Approximate values: calculated results with some random noise added.

The approximate r2SCAN+rVV10 functional places the unrelaxed work of separation W_sep for ML HfSe₂ supported on Al (110) at about 0.9 J/m^2.
Turning to ML Bi₂Se₃ supported on Bi (011̄2), the approximate r2SCAN+rVV10 unrelaxed work of separation W_sep amounts to 0.01 J/m^2.
Approximate r2SCAN predicts the unrelaxed work of separation for HfO₂ with a crystalline W₃Hf overlayer, interfacial oxygen 7 nm⁻² (remark: a learned potential made the glass) to be 2.98 J/m^2.
For reference, the approximate r2SCAN+rVV10 unrelaxed work of separation W_sep for ML HfS₂ supported on Sb (011̄2) is about 0.37 J/m^2.
The approximate r2SCAN result for the unrelaxed work of separation of crystalline MoAlN2 on amorphous HfO2 with 4.5 O/nm² between them (remark: a learned potential made the glass) is about 4.86 J/m^2.
For a system consisting of HfO₂ with a crystalline Ta₃HfC₄ overlayer (remark: a learned potential made the glass), the approximate r2SCAN unrelaxed work of separation is 1.80 J/m^2.
We consider ZrO₂ with a Nb₃Ca overlayer (remark: a learned potential made the glass), for which the approximate r2SCAN unrelaxed work of separation is 3.11 J/m^2.
Using approximate r2SCAN+rVV10, we find that the unrelaxed work of separation W_sep for monolayer WSSe (S side down) on VTe2 is 0.4 J/m^2.
Within the approximate r2SCAN+rVV10 approximation, the unrelaxed work of separation W_sep for ML PtS₂ supported on Nb (110) (remark: the sheet didn't stay whole) takes the value about 5.38 J/m^2.
The approximate r2SCAN value of the unrelaxed work of separation for Al₂O₃ with a crystalline MoTiN₂ overlayer, interfacial oxygen 2 nm⁻² (remark: a learned potential made the glass) is about 2.30 J/m^2.
Based on approximate r2SCAN, the unrelaxed work of separation for Y3Nb on amorphous HfO2 (remark: a learned potential made the glass) is estimated at about 3.45 J/m^2.
Turning to crystalline Mo3ScN4 on amorphous Al2O3 with 7 O/nm² between them (remark: a learned potential made the glass), the approximate r2SCAN unrelaxed work of separation amounts to 3.09 J/m^2.
Density functional theory with approximate r2SCAN+rVV10 puts the unrelaxed work of separation W_sep for ML BiOI supported on Mg (101̄0) at 0.31 J/m^2.
The approximate r2SCAN unrelaxed work of separation for HfO₂ with a crystalline Ta₃ZrN₄ overlayer, interfacial oxygen 4.5 nm⁻² (remark: a learned potential made the glass) is about 4.7 J/m^2.
